According to ML-DFT (PBEsol), Pu4Hf2Ti3Se6 (C2/m) has a B_0 of 98 GPa.

At the ML-r2SCAN meta-GGA level, Ti5ZrFe6 (Immm) shows a predicted VBM–CBM gap of 0.0 eV.